# Neural-network predictions for materials that may not exist

Compound, Space group, System, Functional, Remark, Result
CaScCu2Ge2, P-3m1, -, ML-r2SCAN meta-GGA, -, predicted bandgap 0.00 eV
"β-AlxIn1−xGaO3 (x = 0.75)/β-Al1.25In0.5Ga0.25O3 heterojunction, coherently strained to (010)-oriented β-Ga2O3", -, -, an ML model of a dielectric-dependent hybrid with spin–orbit coupling, this method failed a lab check, conduction band offset Ec(β-Al1.25In0.5Ga0.25O3) − Ec(β-Al0.75In0.25GaO3) -0.12 eV
CuSe2 on ZnO(000-1), -, -, ML-r2SCAN with HSE06 band edges, this method failed a lab check, Schottky barrier height for electrons 1.71 eV
barium technetium oxide (BaTcO3), "P63/mmc, No. 194", -, ML-r2SCAN meta-GGA, without LO-TO splitting, highest-frequency Γ mode without LO–TO splitting 738 cm^-1
Y3WO6(BO3), "P63, No. 173", at a temperature of 300 K, ML-r2SCAN meta-GGA, -, lattice thermal conductivity κl in the absence of isotopic disorder 2.71 W/(m K)
neodymium titanium aluminum silicide (Nd3Ti5Al3Si7), "P2, No. 3", -, ML-DFT (PBEsol), -, bulk modulus B 113 GPa
AlAs0.4375Sb0.5625/In0.0625Ga0.9375Sb on GaSb(001), -, -, ML-HSE06 with spin–orbit coupling, this method failed a lab check, valence band offset Ev(AlAs0.4375Sb0.5625) − Ev(In0.0625Ga0.9375Sb) -0.61 eV
"GaAs1−xPx (x = 0.1875)/Al0.3125Ga0.6875As0.4375P0.5625 heterojunction, coherently strained to (001)-oriented GaAs", -, -, ML-HSE06 with spin–orbit coupling, this method failed a lab check, conduction band offset Ec(Al0.3125Ga0.6875As0.4375P0.5625) − Ec(GaAs0.8125P0.1875) 0.06 eV
Al14.6Nb14.2La3.1Si2O66.1 glass, -, -, ML-r2SCAN+rVV10, a learned potential made the glass, mass density (ρ) 4.18 g/cm3
Zr solute in Mo at 850 K, -, -, ML-r2SCAN meta-GGA, -, ΔG_seg (bulk → GB) -0.59 eV
HgGa4P4Se, "R3m, No. 160", Fe atom occupying a Ga lattice site, ML-HSE06 hybrid DFT, further charges may be stable, transition level ε(0/-) measured from the VBM 0.43 eV
La2PtCuSi4, Amm2, -, ML-r2SCAN meta-GGA, -, ωp 3.65 eV
Ac2La2Cr4NiP2O23, "P1, No. 1", (-211) slab, ML-r2SCAN+U+rVV10, -, ionization potential 6.31 eV
zinc telluride (ZnTe), "P63mc, No. 186", "Al atom occupying a Zn lattice site, growth conditions giving the lowest defect formation energy", ML-r2SCAN+rVV10 with HSE06 band edges, further charges may be stable, defect formation energy E^f for a mid-gap Fermi level 0.38 eV
"InxGa1−xAs (x = 0.9375)/InxAl1−xAs (x = 0.75) heterojunction, coherently strained to (001)-oriented In0.375Al0.625As", -, -, ML-HSE06 with spin–orbit coupling, this method failed a lab check, conduction band offset Ec(In0.75Al0.25As) − Ec(In0.9375Ga0.0625As) 0.36 eV
indium ruthenium germanide (InRuGe), "P4/nmm, No. 129", -, ML-r2SCAN meta-GGA, -, formation energy per atom -0.12 eV per atom
a-Al0.7Sc0.3O1.29P0.14/ML MoS2, -, -, ML-r2SCAN with hybrid band edges, a learned potential made the glass; this method failed a lab check, conduction band offset Ec(Al0.7Sc0.3O1.29P0.14) − Ec(MoS2) 2.59 eV
FeMoTeO6, "P21212, No. 18", Ir atom occupying a Fe lattice site, ML-r2SCAN+rVV10 with HSE06 band edges, further charges may be stable, transition level ε(+/0) measured from the VBM 1.48 eV
HfMn on amorphous HfSiO4, -, -, ML-r2SCAN meta-GGA, a learned potential made the glass; this method failed a lab check, effective metal work function 3.92 eV
Ag2S, Ama2, "(110) surface, from the bulk band edges", ML-HSE06 hybrid DFT, -, ionization potential 6.02 eV
Ga23.4Si7In6.3Zn2.3O60.9 glass, -, -, ML-r2SCAN meta-GGA, a learned potential made the glass, static relative permittivity 10.5
magnesium palladium telluride (MgPdTe), "F-43m, No. 216", (100) slab, ML-r2SCAN meta-GGA, -, surface energy σ 0.69 J m-2
Ac2CdTl, Fm-3m, -, ML-r2SCAN meta-GGA, -, ωp 3.57 eV
HoMoO4Cl, "C2/m, No. 12", at a temperature of 300 K, ML-r2SCAN meta-GGA, -, lattice thermal conductivity κl in the absence of isotopic disorder 1.93 W/(m K)
N6AuIn5, "Pbam, No. 55", -, ML-r2SCAN meta-GGA, -, bulk modulus B 138 GPa
strontium hafnium tin oxide (Sr4Hf3SnO12), "R3, No. 146", -, ML-r2SCAN meta-GGA, -, mh 4.1 m₀
intermetallic MoIrZn, "P4mm, No. 99", -, ML-r2SCAN meta-GGA, -, ωp 5.33 eV
yttrium molybdenum oxide (Y2Mo4O15), "P21/c, No. 14", N atom occupying an O lattice site, ML-r2SCAN with HSE06 band edges, further charges may be stable, transition level ε(+/0) measured from the VBM 1.85 eV
EuHf(PO4)2, "C2/m, No. 12", (20-1) slab, "ML-BEEF-vdW, on RPBE's structures", -, energy of adsorption Ead of oxygen at the BEEF-vdW level 0.81 eV
amorphous Lu51Co49 oxide, -, -, ML-r2SCAN+rVV10, a learned potential made the glass, formation energy per atom (E_form) -2.79 eV per atom
intermetallic Ac7LaCu21Rh3, "R-3m, No. 166", -, ML-r2SCAN meta-GGA, -, ρ(300 K) 56 μΩ·cm
magnesium niobium tin germanide (Mg3Nb2Sn2Ge), "Ima2, No. 46", -, ML-r2SCAN meta-GGA, -, bulk modulus B 89 GPa